Estimates, from a fitted model

ML-estimated formation energy [eV per atom]:
BaCoPd2: -0.34
Zn₀.₇Cu₀.₃O: -1.48
NdSi₂Pt: -1.03
sodium orthophosphate: -2.51
InP₂Br₉: -0.60
AlS: -1.22
PtAu2: 0.02
MgZr₂O₅: -3.62
BaCd(CS₃)₂: -0.73
Zn0.9Cd0.1Se: -0.85
Sr₂IF₃: -3.66
rubidium dibromoiodate: -1.12
RbYF₄: -3.99
HfAl₂.₁₉Zn₀.₈₁: -0.43
IrSr₂ [Pnnm]: -0.19
Tl₈SiTe₆: -0.28
Tl₂TcF₆: -2.23
selenium hydride [I4₁/amd]: -0.06
neodymium dioxide: -3.24
H8MgO14Se4: -1.13
Se₇C₃: 0.55
Cd(GaH4)2: 0.10
MnCd₀.₈₉₂₄Mg₀.₀₇₇₆: -0.01
Hg16S7 [I-43m]: -0.12